According to ML-r2SCAN meta-GGA, Ba3In2Si [Pnma] has a predicted bandgap of 0.00 eV.
At the ML-r²SCAN+rVV10 level, amorphous Si73C27 at 2.487 g/cm³ (remark: a learned potential made the glass) shows a formation energy E_f of 0.26 eV per atom.
At the ML-r2SCAN meta-GGA level, CaLaH5 [P4/mmm] shows a mh of 0.39 m_e.
At the ML-r2SCAN meta-GGA level, the InAlAs2 (001)–CoSi interface shows an interfacial energy γ of 1.81 J/m^2.